Approximate values from a learned model for known or invented materials (not first-principles results):

glassy 68Ta2O5–24Ga2O3–8La2O3 (mol%)
functional: ML-r2SCAN+rVV10
remark: a learned potential made the glass
density (d): 7.0 g/cm^3

glassy Cu27Fe22B43Nb8
functional: ML-r2SCAN
remark: a learned potential made the glass
density (d): 7.2 g/cm^3

amorphous Nb86Ta8Mo6 oxide
functional: ML-r2SCAN+rVV10
remark: a learned potential made the glass
density (d): 4.4 g/cm^3

glassy 73.9Al2O3–26.1ZrO2 (mol%)
functional: ML-r2SCAN+rVV10
remark: a learned potential made the glass
density (d): 3.6 g/cm^3